A fitted model's guesses (not first-principles results):

[ML-r2SCAN+rVV10] RaLa2S4 (Cmcm, #63): hole mass parallel to the c-axis = 1.26 m_e